Machine-learning estimates for real and hypothetical materials (not calculations).

## amorphous Ta37Si28Y28Ti7 oxide
ML-r²SCAN results
remark: a learned potential made the glass
formation energy per atom: -3.2 eV per atom

## amorphous Se75Sc17Y8 oxide
ML-r²SCAN results
remark: a learned potential made the glass
formation energy per atom: -1.9 eV per atom

## Ta0.67Y0.33O1.89N0.187 glass
ML-r²SCAN results
remark: a learned potential made the glass
formation energy per atom: -2.9 eV per atom

## As24Te43Se33 glass
ML-r2SCAN+D3 results
remark: a learned potential made the glass
formation energy per atom: 0.1 eV per atom

## (SiO2)0.684(La2O3)0.171(Al2O3)0.145 glass
ML-r²SCAN results
remark: a learned potential made the glass
formation energy per atom: -3.2 eV per atom

## (SiO2)0.759(Al2O3)0.149(TiO2)0.092 glass
ML-r²SCAN results
remark: a learned potential made the glass
formation energy per atom: -3.0 eV per atom

## (SrO)0.641(GeO2)0.254(Y2O3)0.105 glass
ML-r²SCAN results
remark: a learned potential made the glass
formation energy per atom: -3.0 eV per atom

## amorphous Ge15As62Te23
ML-r2SCAN+D3 results
remark: a learned potential made the glass
formation energy per atom: 0.1 eV per atom

## (Ta2O5)0.444(Y2O3)0.265(SrO)0.291 glass
ML-r²SCAN results
remark: a learned potential made the glass
formation energy per atom: -3.2 eV per atom

## amorphous Si95Sc5 oxynitride with 25% N
ML-r²SCAN results
remark: a learned potential made the glass
formation energy per atom: -2.4 eV per atom

## amorphous Si58Sc31Ti11 oxide
ML-r²SCAN results
remark: a learned potential made the glass
formation energy per atom: -3.1 eV per atom

## Ge22As41Te6Se31 glass
ML-r2SCAN+D3 results
remark: a learned potential made the glass
formation energy per atom: 0.0 eV per atom

## As6P78S16 glass
ML-r2SCAN+D3 results
remark: a learned potential made the glass
formation energy per atom: -0.1 eV per atom

## amorphous Te oxynitride with 12% N
ML-r²SCAN results
remark: a learned potential made the glass
formation energy per atom: -1.3 eV per atom

## (La2O3)0.4(SiO2)0.519(Ta2O5)0.081 glass
ML-r²SCAN results
remark: a learned potential made the glass
formation energy per atom: -3.4 eV per atom

## (SiO2)0.503(Ta2O5)0.198(SrO)0.299 glass
ML-r²SCAN results
remark: a learned potential made the glass
formation energy per atom: -3.1 eV per atom

## amorphous Sb16Ge8As11S65
ML-r2SCAN+D3 results
remark: a learned potential made the glass
formation energy per atom: -0.2 eV per atom

## (Y2O3)0.31(Al2O3)0.24(SiO2)0.45 glass
ML-r²SCAN results
remark: a learned potential made the glass
formation energy per atom: -3.4 eV per atom

## Si0.73Y0.19Al0.08O0.972N0.596 glass
ML-r²SCAN results
remark: a learned potential made the glass
formation energy per atom: -2.3 eV per atom

## Ge13As19Se68 glass
ML-r2SCAN+D3 results
remark: a learned potential made the glass
formation energy per atom: -0.1 eV per atom

## amorphous As70Mg30 oxide
ML-r²SCAN results
remark: a learned potential made the glass
formation energy per atom: -2.2 eV per atom

## (SiO2)0.54(Al2O3)0.234(La2O3)0.226 glass
ML-r²SCAN results
remark: a learned potential made the glass
formation energy per atom: -3.3 eV per atom

## Ga15La7As34Se44 glass
ML-r2SCAN+D3 results
remark: a learned potential made the glass
formation energy per atom: -0.4 eV per atom

## Si0.93Sc0.07O1.066N0.599 glass
ML-r²SCAN results
remark: a learned potential made the glass
formation energy per atom: -2.2 eV per atom

## Mg0.65Si0.3Ta0.05O0.776N0.4 glass
ML-r²SCAN results
remark: a learned potential made the glass
formation energy per atom: -2.2 eV per atom

## (SiO2)0.484(HfO2)0.273(Al2O3)0.13(Y2O3)0.112 glass
ML-r²SCAN results
remark: a learned potential made the glass
formation energy per atom: -3.2 eV per atom

## amorphous Ge44Ga10Si7Se39
ML-r2SCAN+D3 results
remark: a learned potential made the glass
formation energy per atom: -0.2 eV per atom

## amorphous As22Si29S49
ML-r2SCAN+D3 results
remark: a learned potential made the glass
formation energy per atom: -0.4 eV per atom

## Al0.55Si0.45O1.233N0.328 glass
ML-r²SCAN results
remark: a learned potential made the glass
formation energy per atom: -2.6 eV per atom

## amorphous Sc49Y36S15 oxide
ML-r²SCAN results
remark: a learned potential made the glass
formation energy per atom: -3.5 eV per atom

## Si10As13S77 glass
ML-r2SCAN+D3 results
remark: a learned potential made the glass
formation energy per atom: -0.2 eV per atom

## amorphous Ge35As8S47Te10
ML-r2SCAN+D3 results
remark: a learned potential made the glass
formation energy per atom: -0.2 eV per atom